Machine-learning estimates, not calculations

surrogate r2SCAN+rVV10 gives R-3m aluminum carbide (0001) covered by I4<sub>1</sub>/amd tin(110) (remark: this method failed a lab check: work of separation) a separation work of 0.59 J/m^2.
surrogate r2SCAN+rVV10 gives P-3m1 magnesium iodide (0001) covered by Fd-3m LiZn(100) (remark: this method failed a lab check: work of separation) a separation work of 0.21 J/m^2.